Estimates, from a fitted model

Columns: ML-estimated volume per atom [Å^3]; ML-estimated Debye temperature [K]
Ca2V3Ge (R-3m) is 19.89 347
Lu5FeSe9 is 24.6 213
Sm7Ir3 is 26.4 179
GaCo2Ni is 11.63 387
Ir5Ag is 14.56 347
CaSn(AsO4)2 is 13.34 401
Mn2W3O8 is 11.51 384
SnSb3.2Bi0.8Te7 is 32.2 167
Ba4NaFe2B8Br3O18 is 14.20 358
Ca2TiSi2AgS8F is 20.3 313
SbH8Ge4I3O is 21.0 147
MgLaCuS3 is 20.1 325
SrMnVP2O9 is 12.42 467
CoH7C5Se2ClSi4 is 14.03 290
V3H8TiN4Cl8 is 15.18 279
SrCdGe is 26.1 246
BaH5C4O2Br is 12.60 240
ScPSe2O8 is 13.57 370
CsMoBr6 is 33.3 113
LiDyGe is 20.1 339
Cs2P4H2PtC4O is 21.7 180
CuH4Cr6N2Cl2 (Pnma) is 11.06 422
Er6Ti23 (Fm-3m) is 19.87 295
BaBiTe2.89Se0.11 is 36.0 164